Y3Ga4 (I-4m2) was studied in ML-r2SCAN, where its estimated band gap equals 0.00 eV. As5CuMgSi3 (Fdd2) was studied in ML-r2SCAN+rVV10, where its formation energy equals -0.19 eV/atom. the Fe3Tc/amorphous HfO2 interface, interfacial oxygen 7 nm⁻² was studied in ML-r2SCAN (remark: a learned potential made the glass; this method failed a lab check), where its effective work function equals 4.94 eV. a film of hexagonal Ta4AlC3 (0001) on rhombohedral CrI3 (0001) was studied in ML-r2SCAN+rVV10 with HSE06 band edges (remark: this method failed a lab check), where its electron barrier equals 0.55 eV. Within ML-r2SCAN+rVV10 with HSE06 band edges, cubic CaF2 (110) on cubic C (110) is found to have a valence offset (film less substrate) of -2.21 eV. Bi2TeS2 (P41) was studied in ML-r2SCAN, where its electronic permittivity by r2SCAN equals 15.8. The (001) surface of Ag5B5Ir2Pd3Pt5 (Pm) was studied in ML-r2SCAN, where its work function equals 4.57 eV. MgSbO3F (Immm) was studied in ML-HSE06, where its estimated band gap equals 3.70 eV. Within ML-RPBE, the (001) surface of CrHf2Te4 (C2/m) is found to have an adsorption energy of O by RPBE of -0.90 eV. Within ML-PBE0, Cs2F5Lu (Cmcm) is found to have an estimated band gap of 8.30 eV. the amorphous Be0.7Zr0.3O1.3–ML MoTe2 interface was studied in ML-r2SCAN with hybrid band edges (remark: a learned potential made the glass; this method failed a lab check), where its electron barrier equals 2.29 eV. Within ML-r2SCAN, the (310) surface of AlHf5N4 (I4/m) is found to have a work function of 2.92 eV.